SrSn2Se4 (space group Pnma, orthorhombic), for T = 300 K
functional: ML-r2SCAN+rVV10
isotopically pure lattice thermal conductivity: 0.8 W/m-K

MnTaSnO6 (space group P42nm), at 300 K
functional: ML-r2SCAN+U
isotopically pure lattice thermal conductivity: 13 W/m-K

La2Be2FeSi2O10 (space group P2_1/c, monoclinic), for T = 300 K
functional: ML-r2SCAN+U
isotopically pure lattice thermal conductivity: 4 W/m-K

Cs2SnAs2 (space group Ibam, orthorhombic), temperature: 300
functional: ML-r2SCAN meta-GGA
mean κ_lat at 300 K with no phonon–isotope scattering (r2SCAN phonon BTE): 0.7 W/m-K

Rb2CrS3 (space group C2/m, monoclinic), temperature: 300
functional: ML-r2SCAN+rVV10
mean κ_lat at 300 K with no phonon–isotope scattering (r2SCAN phonon BTE): 0.7 W/m-K

Na2MnGeS4 (space group I-4)
functional: ML-r2SCAN+rVV10
mean κ_lat at 300 K with no phonon–isotope scattering (r2SCAN phonon BTE): 1.5 W/m-K

BeSc2Se4 (space group Pnma, orthorhombic), for T = 300 K
functional: ML-r2SCAN meta-GGA
isotopically pure lattice thermal conductivity: 5 W/m-K

La3MnAlSe7 (space group P6_3, hexagonal), for T = 300 K
functional: ML-r2SCAN+rVV10
isotopically pure lattice thermal conductivity: 1.2 W/m-K

Hf3Sn2GeS12 (space group P4_2/n, tetragonal), for T = 300 K
functional: ML-r2SCAN+rVV10
isotopically pure lattice thermal conductivity: 2.2 W/m-K

CoAs3 (space group Im-3), temperature: 300
functional: ML-r2SCAN meta-GGA
mean κ_lat at 300 K with no phonon–isotope scattering (r2SCAN phonon BTE): 25 W/m-K

CuAl5Se8 (space group P-42m, tetragonal), for T = 300 K
functional: ML-r2SCAN meta-GGA
isotopically pure lattice thermal conductivity: 6 W/m-K

Sc2Ga6Te3S9 (space group P21), at 300 K
functional: ML-r2SCAN meta-GGA
isotopically pure lattice thermal conductivity: 3.1 W/m-K

Sr3BiAs3 (space group P2_13, cubic), for T = 300 K
functional: ML-r2SCAN meta-GGA
isotopically pure lattice thermal conductivity: 1.0 W/m-K

AuAlSe2 (space group I-42m, tetragonal), for T = 300 K
functional: ML-r2SCAN+rVV10
isotopically pure lattice thermal conductivity: 3.1 W/m-K

YAuAl2O4 (space group P-6m2, hexagonal), for T = 300 K
functional: ML-r2SCAN meta-GGA
isotopically pure lattice thermal conductivity: 19 W/m-K

Be5Tl2Te8 (space group Cccm, orthorhombic)
functional: ML-r2SCAN+rVV10
mean κ_lat at 300 K with no phonon–isotope scattering (r2SCAN phonon BTE): 0.9 W/m-K

C12H12ClNO5 (space group P2_1, monoclinic), for T = 300 K
functional: ML-r2SCAN meta-GGA
isotopically pure lattice thermal conductivity: 1.2 W/m-K

GaSn2AuSe3S (space group I-4m2, tetragonal)
functional: ML-r2SCAN+rVV10
mean κ_lat at 300 K with no phonon–isotope scattering (r2SCAN phonon BTE): 0.5 W/m-K

Mg2Al2Te2S3 (space group P-3m1, trigonal), for T = 300 K
functional: ML-r2SCAN+rVV10
isotopically pure lattice thermal conductivity: 4 W/m-K

RbHgF3 (space group Pnma, orthorhombic), for T = 300 K
functional: ML-r2SCAN meta-GGA
isotopically pure lattice thermal conductivity: 0.8 W/m-K

NbSbO4 (space group P-1, triclinic)
functional: ML-r2SCAN meta-GGA
mean κ_lat at 300 K with no phonon–isotope scattering (r2SCAN phonon BTE): 1.8 W/m-K

MgZn26S27 (space group F-43m)
functional: ML-r2SCAN meta-GGA
mean κ_lat at 300 K with no phonon–isotope scattering (r2SCAN phonon BTE): 23 W/m-K

TlCoUSe3 (space group P-62m, hexagonal), for T = 300 K
functional: ML-r2SCAN meta-GGA
isotopically pure lattice thermal conductivity: 0.7 W/m-K

CsAl2AgSn2Se8 (space group Imma, orthorhombic), for T = 300 K
functional: ML-r2SCAN+rVV10
isotopically pure lattice thermal conductivity: 0.9 W/m-K

GeTaO4 (space group Pmmn), at 300 K
functional: ML-r2SCAN meta-GGA
isotopically pure lattice thermal conductivity: 7 W/m-K

Y3O4F (space group R-3m, rhombohedral), temperature: 300
functional: ML-r2SCAN meta-GGA
mean κ_lat at 300 K with no phonon–isotope scattering (r2SCAN phonon BTE): 3 W/m-K

Ba3MgTl8Te4O24 (space group P-1), at 300 K
functional: ML-r2SCAN meta-GGA
isotopically pure lattice thermal conductivity: 0.8 W/m-K

MoTeO6 (space group P6_1, hexagonal)
functional: ML-r2SCAN meta-GGA
mean κ_lat at 300 K with no phonon–isotope scattering (r2SCAN phonon BTE): 16 W/m-K

Ba2SiSb2As2 (space group C2/m)
functional: ML-r2SCAN meta-GGA
mean κ_lat at 300 K with no phonon–isotope scattering (r2SCAN phonon BTE): 1.3 W/m-K

La2LiP2O (space group C2/m, monoclinic), for T = 300 K
functional: ML-r2SCAN meta-GGA
isotopically pure lattice thermal conductivity: 4 W/m-K

S2Si2AsP3 (space group C2, monoclinic)
functional: ML-r2SCAN meta-GGA
mean κ_lat at 300 K with no phonon–isotope scattering (r2SCAN phonon BTE): 16 W/m-K

Al2V3O8 (space group Cc, monoclinic), for T = 300 K
functional: ML-r2SCAN+U
isotopically pure lattice thermal conductivity: 15 W/m-K